Surrogate-model predictions

{"formula": "rhombohedral Pt2Te3 (0001)/cubic CoAl (111)", "xc": "estimated r2SCAN+rVV10", "work of separation [J/m²]": 2.63}
{"formula": "tetragonal AgAlTe2 (103)/tetragonal InGaSb2 (100) [zincblende (110)]", "xc": "estimated r2SCAN+rVV10", "work of separation [J/m²]": 0.6}
{"formula": "cubic NdSe (100)/trigonal Te (10-10)", "xc": "estimated r2SCAN+rVV10", "remark": "this method failed a lab check: work of separation", "work of separation [J/m²]": 1.11}
{"formula": "cubic HoTl (110)/cubic BaNbO3 (100)", "xc": "estimated r2SCAN+rVV10", "work of separation [J/m²]": 2.38}
{"formula": "hexagonal Zr2InN (0001)/cubic TaIr3 (111)", "xc": "estimated r2SCAN+rVV10", "work of separation [J/m²]": 5.34}
{"formula": "monoclinic Ta2Se3 (10-1)/cubic LaPt2 (111)", "xc": "estimated r2SCAN+rVV10", "work of separation [J/m²]": 1.58}
{"formula": "Cmcm CaPtO3(011) on I4/mcm KN3(001)", "xc": "estimated r2SCAN+rVV10", "work of separation [J/m²]": 1.09}
{"formula": "Co(0001) on WSi2(101) (molybdenum disilicide structure)", "xc": "estimated r2SCAN+rVV10", "remark": "this method has passed no lab check, and failed one on pairs that react", "work of separation [J/m²]": 4.21}
{"formula": "orthorhombic TaIrTe4 (001)/cubic ThN (100)", "xc": "estimated r2SCAN+rVV10", "work of separation [J/m²]": 1.2}
{"formula": "cubic Pt (100)/cubic Ir (111)", "xc": "estimated r2SCAN+rVV10", "work of separation [J/m²]": 4.69}
{"formula": "orthorhombic Ru4Si3 (001)/orthorhombic CaNb2O4 (010)", "xc": "estimated r2SCAN+rVV10", "remark": "this method failed a lab check: work of separation", "work of separation [J/m²]": 1.38}
{"formula": "orthorhombic Y3Ge4 (001)/rhombohedral Bi2GeTe4 (0001)", "xc": "estimated r2SCAN+rVV10", "remark": "this method failed a lab check: work of separation", "work of separation [J/m²]": 0.95}
{"formula": "tetragonal Sn (100)/orthorhombic IrGe (001)", "xc": "estimated r2SCAN+rVV10", "work of separation [J/m²]": 1.78}
{"formula": "monoclinic TiS3 (001)/rhombohedral AlF3 (01-12)", "xc": "estimated r2SCAN+rVV10", "work of separation [J/m²]": 0.19}
{"formula": "orthorhombic Ti3B4 (001)/cubic FeSi (110)", "xc": "estimated r2SCAN+rVV10", "remark": "this method failed a lab check: work of separation", "work of separation [J/m²]": 4.02}
{"formula": "I4/mcm W2B(001) on Im-3m Mo(111)", "xc": "estimated r2SCAN+rVV10", "work of separation [J/m²]": 5.47}